NdAl3V3SbO16 (P-1), (010) surface, from the bulk band edges / ML-HSE06 hybrid DFT (remark: 4f levels left out) / E_vac − E_VBM: 9.07 eV
CaCu₂O₂ (I4₁/amd, no. 141), (001) face, from the bulk band edges / ML-r2SCAN meta-GGA / E_vac − E_VBM: 3.83 eV
Nb₂Pt₃S₈ (Pbam, no. 55), (201) face, from the bulk band edges / ML-r2SCAN meta-GGA / E_vac − E_VBM: 5.62 eV
cobalt gallate (R3, no. 146), (21̄1̄3) face, from the bulk band edges / ML-HSE06 hybrid DFT / E_vac − E_VBM: 7.15 eV
WMoO4 (P2/c), (110) surface, from the bulk band edges / ML-r²SCAN+U / E_vac − E_VBM: 5.53 eV
Na₂CuO₂ (Immm, no. 71), (001) face, from the bulk band edges / ML-HSE06 hybrid DFT / E_vac − E_VBM: 3.01 eV
ordered K₁.₅Na₀.₅RuO₄ (C2/c, no. 15), (010) face, from the bulk band edges / ML-r2SCAN meta-GGA / E_vac − E_VBM: 4.76 eV
silver aluminate (P4₂/mcm, no. 132), (102) face, from the bulk band edges / ML-r2SCAN meta-GGA / E_vac − E_VBM: 5.65 eV
NbVFe₂O₄F₈ (P2₁/c, no. 14), (001) face, from the bulk band edges / ML-r²SCAN+U / E_vac − E_VBM: 9.55 eV
K₂SrGeO₄ (I4̄, no. 82), (101) face, from the bulk band edges / ML-r2SCAN meta-GGA / E_vac − E_VBM: 3.99 eV
Na3LiNp2S6 (C2/m), (110) surface, from the bulk band edges / ML-r2SCAN meta-GGA / E_vac − E_VBM: 4.77 eV
SrScO(LuO3) (Pnma), (101) surface, from the bulk band edges / ML-HSE06 hybrid DFT / E_vac − E_VBM: 5.84 eV
TiHfO4 (Cmcm), (221) surface, from the bulk band edges / ML-r²SCAN+U / E_vac − E_VBM: 7.70 eV
platinum diarsenide (Pnnm, no. 58), (010) face, from the bulk band edges / ML-HSE06 hybrid DFT / E_vac − E_VBM: 5.56 eV
LuNbSe4 (P2/c), (010) surface, from the bulk band edges / ML-r2SCAN meta-GGA / E_vac − E_VBM: 5.86 eV
Na2Mg2FeCl8 (Pbam), (100) surface, from the bulk band edges / ML-HSE06 hybrid DFT / E_vac − E_VBM: 6.89 eV
In2CrCl2F2 (P-1), (10-2) surface, from the bulk band edges / ML-HSE06 hybrid DFT / E_vac − E_VBM: 4.85 eV
Y₂ZnAs₂Se (R3m, no. 160), (011̄1) face, from the bulk band edges / ML-r²SCAN+rVV10 / E_vac − E_VBM: 4.47 eV
AuAsCO6 (P312), (0001) surface, from the bulk band edges / ML-HSE06 hybrid DFT / E_vac − E_VBM: 7.17 eV
C₉H₁₃N₅O₆ (R3̄m, no. 166), (101̄1) face, from the bulk band edges / ML-r²SCAN+U / E_vac − E_VBM: 6.34 eV
CeZnZr₃N₆ (P6₃22, no. 182), (0001) face, from the bulk band edges / ML-HSE06 hybrid DFT / E_vac − E_VBM: 4.94 eV
Na₂Al₈Sn₃Te₇ (P2₁, no. 4), (001) face, from the bulk band edges / ML-r²SCAN+rVV10 / E_vac − E_VBM: 3.69 eV
BaLa2ZnSe5 (I4/mcm), (102) surface, from the bulk band edges / ML-HSE06 hybrid DFT / E_vac − E_VBM: 5.28 eV
Ce₂N₂S (P3̄m1, no. 164), (101̄0) face, from the bulk band edges / ML-HSE06 hybrid DFT / E_vac − E_VBM: 5.78 eV